Estimates from a network trained on simulations for materials that may not exist:

Task: estimate the ML-r2SCAN+rVV10 result for monolayer SnS in contact with Pb(111).
Answer: rigid work of separation 0.47 J m⁻²

Q: What does ML-r2SCAN+rVV10 give for monolayer Bi2Te3 in contact with Ru(0001)?
A: The rigid work of separation is 1.90 J m⁻².

Q: What does ML-r2SCAN+rVV10 give for monolayer WSi2N4 in contact with Pd(111)?
A: The rigid work of separation is 0.62 J m⁻².

Q: What does ML-r2SCAN+rVV10 give for monolayer InSe in contact with Ir(110)?
A: The rigid work of separation is 2.06 J m⁻².

Task: estimate the ML-r2SCAN+rVV10 result for monolayer HfSe2 on Hf(10-10).
Answer: rigid work of separation 1.98 J m⁻²

Task: estimate the ML-r2SCAN+rVV10 result for monolayer WSi2N4 in contact with ZrTe2.
Answer: rigid work of separation 0.27 J m⁻²

Q: What does ML-r2SCAN+rVV10 give for monolayer BiOBr in contact with Pb(100)?
A: The rigid work of separation is 0.27 J m⁻².

Task: estimate the ML-r2SCAN+rVV10 result for monolayer ZrSe3 in contact with MoSi2(110).
Answer: rigid work of separation 1.48 J m⁻²

Q: What does ML-r2SCAN+rVV10 give for monolayer MoSSe (S side down) in contact with Tl(10-10)?
A: The rigid work of separation is 0.47 J m⁻².

Q: What does ML-r2SCAN+rVV10 give for monolayer MoS2 in contact with NbSe2?
A: The rigid work of separation is 0.30 J m⁻².

Q: What does ML-r2SCAN+rVV10 give for monolayer SnO on Ti3C2Cl2?
A: The rigid work of separation is 0.19 J m⁻².

Task: estimate the ML-r2SCAN+rVV10 result for monolayer SnSe in contact with Mo(100).
Answer: rigid work of separation 4.35 J m⁻²

Task: estimate the ML-r2SCAN+rVV10 result for monolayer PdSe2 in contact with Mo(100).
Answer: rigid work of separation 5.46 J m⁻²

Task: estimate the ML-r2SCAN+rVV10 result for monolayer WSSe (S side down) in contact with Zn(0001).
Answer: rigid work of separation 0.45 J m⁻²

Task: estimate the ML-r2SCAN+rVV10 result for monolayer WSi2N4 in contact with Mo(110).
Answer: rigid work of separation 0.88 J m⁻²

Q: What does ML-r2SCAN+rVV10 give for monolayer WSSe (Se side down) in contact with PdTe2?
A: The rigid work of separation is 0.29 J m⁻².

Task: estimate the ML-r2SCAN+rVV10 result for monolayer SnO in contact with Ti(0001).
Answer: rigid work of separation 1.74 J m⁻²

Q: What does ML-r2SCAN+rVV10 give for monolayer MoSi2N4 in contact with graphite?
A: The rigid work of separation is 0.35 J m⁻².

Q: What does ML-r2SCAN+rVV10 give for monolayer Bi2Te3 in contact with ZrTe2?
A: The rigid work of separation is 0.25 J m⁻².

Q: What does ML-r2SCAN+rVV10 give for monolayer BiOCl in contact with Zn(10-10)?
A: The rigid work of separation is 0.27 J m⁻².

Task: estimate the ML-r2SCAN+rVV10 result for monolayer ZrNCl on Pd(111).
Answer: rigid work of separation 0.49 J m⁻²

Task: estimate the ML-r2SCAN+rVV10 result for monolayer antimonene in contact with NiAl(110).
Answer: rigid work of separation 1.08 J m⁻²

Q: What does ML-r2SCAN+rVV10 give for monolayer PtSe2 on Tl(0001)?
A: The rigid work of separation is 0.59 J m⁻².

Task: estimate the ML-r2SCAN+rVV10 result for monolayer HfS2 in contact with Co(0001).
Answer: rigid work of separation 1.17 J m⁻²